crystal	symmetry	system	method	remark	result
HfSn deposited on Ga2AsP (110)	-	-	ML-r2SCAN	-	interface energy 0.3 J/m^2
W (110)/TaN-terminated TaN (11−21) (ε-TaN type)	-	-	ML-r2SCAN+rVV10	this method failed a lab check	work of separation 4.0 J/m^2
Pnnm RuAs2 (010)/P41212 SiO2 (001) stack, lattice match 2	-	-	ML-r2SCAN+rVV10 with HSE06 band edges	-	valence band offset of RuAs2 with respect to SiO2 3.1 eV
monolayer PtS2 in contact with IrO2 (110)	-	-	ML-r2SCAN+rVV10	-	work of adhesion W_adh for rigid separation 0.5 J/m^2
MgSe–In0.3125Ga0.6875As0.5Sb0.5 heterointerface, (001) orientation, at the in-plane lattice constant of InP	-	-	ML-HSE06 + spin-orbit coupling	this method failed a lab check	valence band offset of MgSe with respect to In0.3125Ga0.6875As0.5Sb0.5 -2.3 eV
a-Al0.6Y0.4O1.5/Ga2AsP stack	-	-	ML-r2SCAN with hybrid band edges	a learned potential made the glass; this method failed a lab check	conduction band discontinuity (Al0.6Y0.4O1.5 relative to Ga2AsP) 1.8 eV
Sr2Ag2O3	Fdd2	-	ML-r2SCAN+rVV10	-	G 25 GPa
FeSiAsTe	R3m	(0001)-oriented surface	ML-r2SCAN	-	r²SCAN adsorption energy of OH 0.9 eV
KLiO	I4/mmm	temp. 300 K	ML-r2SCAN	-	isotopically pure lattice thermal conductivity 4 W/m·K
SrB2P2	P21/m	Sr migration by the vacancy mechanism, charge: 2, path: the easiest	ML-HSE06 on a learned potential's paths	-	E_m 1.4 eV
CaH2P2O7	C2/c	Na on Ca's site	ML-DD-RSH-CAM	further charges may be stable	(+1/0) thermodynamic transition level above the valence band edge 1.6 eV
Ce4Si2Se3S2O13	I41/amd	-	ML-HSE06	-	static dielectric constant ε_0 14
IrTe2 deposited on CdTe (001)	-	-	ML-r2SCAN	-	interface energy 0.7 J/m^2
CuPd (110)/rock salt-structured NbC (001)	-	-	ML-r2SCAN+rVV10	this method failed a lab check	work of separation 2.7 J/m^2
Tl in Cu at 400 K	-	-	ML-r2SCAN	-	ΔG_seg (bulk → GB) -0.8 eV
Sc2InN3	I4/mmm	-	ML-r2SCAN	-	enthalpy of formation -1.4 eV atom⁻¹